A fitted model's guesses for materials that may not exist (not first-principles results):

formula & space group & system & theory & remark & ionization potential [eV] \\
\hline
Ca2NbN3 & Imm2 & (130) surface & ML-DFT-r2SCAN & - & 3.14 \\
SrNb2O4 & Pbcm & (100) surface & ML-r2SCAN+rVV10 & - & 2.67 \\
SrSc2Te4(0001) slab & R-3m, no. 166 & - & ML-r2SCAN+rVV10 & - & 5.95 \\
KNaCu6S4(001) slab & C2/m, no. 12 & - & ML-r2SCAN+rVV10 & - & 2.65 \\
ZnAlSbTe(11-20) slab & R3m, no. 160 & - & ML-r2SCAN+rVV10 & - & 5.21 \\
CaO(001) slab & Pnma, no. 62 & - & ML-r2SCAN+rVV10 & - & 4.69 \\
SrTbAgS3 & C2/m & (60-1) surface & ML-DFT-r2SCAN & 4f levels left out & 4.80 \\
LiMn4AlF12(310) slab & I4_1md, no. 109 & - & ML-DFT-r2SCAN & - & 5.71 \\